Machine-learning estimates, not calculations

GaN, Mo interstitial in charge state +1, wurtzite by surrogate HSE06 → migration barrier 1.43 eV
m-HfO2, nearest-neighbor pair of an extra, interstitial N atom and substitutional Se on the O sublattice by ML-predicted HSE06 → fixed-charge binding energy (q = +4) -0.21 eV
zinc-blende GaAs (F-43m), Mg-on-Ga substitution directly beside one Al atom in place of a host Ga atom by ML-HSE06 → binding energy (positive if they attract) (Fermi level at the valence band's top) -0.01 eV
β-Si3N4, extra, interstitial Be atom paired with interstitial K by ML-HSE06 → defect-pair binding energy for Be_i(0) + K_i(-1) → Be_i–K_i(-1) 1.39 eV
α-Al2O3, C_Al-Cu_Al complex by ML-HSE06 → binding energy (attraction positive) for C_Al(+1) + Cu_Al(+1) → C_Al–Cu_Al(+2) 1.02 eV
4H-SiC (No. 186), complex formed by Si-site vanadium and Si-site K by surrogate DFT-HSE06 (remark: shallow levels aren't counted) → charge-state transition level (-2/-1) under the CBM 1.38 eV
cubic BN, complex of the Mo-on-B substitution and a single B vacancy at nearest-neighbour separation by ML-HSE06 (remark: shallow levels aren't counted) → transition level below conduction band (-2/-3) 0.07 eV
cubic diamond (C), Sn_C-Fe_i pair by ML-predicted HSE06 (remark: shallow levels aren't counted) → thermodynamic charge transition level (0/-1) from the valence band 4.18 eV
Hf0.5Zr0.5O2 in hafnia's polar orthorhombic form, with Hf and Zr in alternate (001) planes, S at a site normally held by O adjacent to Re on the Zr sublattice by ML-predicted HSE06 → binding energy for E_F pinned at the host's own trapped hole's level -2.89 eV
CaF2 (Fm-3m), In substituting for Ca paired with a N interstitial by ML-HSE06 (remark: shallow levels aren't counted) → 0/-2 level, VBM-referenced 8.27 eV
ZrO2, As_Zr + V_Zr complex in the -3 charge state, monoclinic by surrogate HSE06 → migration barrier 3.46 eV